Rb4Sn3PbI12 | ML-estimated fundamental gap | 1.0 electron-volts